Machine-learning estimates, not calculations

Task: estimate the surrogate hybrid DFT (HSE06) result for the nitrogen interstitial complexed with the fluorine interstitial (N_i–F_i) in monoclinic hafnium dioxide (remark: shallow levels aren't counted).
Answer: transition level below conduction band (+1/0) 3.45 eV

Q: What does ML-estimated hybrid DFT (HSE06) give for the oxygen interstitial complexed with silicon-site tellurium (O_i–Te_Si) in 4H-carborundum?
A: The binding energy (positive if they attract) (Te_Si(0) + O_i(0) → Te_Si–O_i(0)) is 1.9 eV.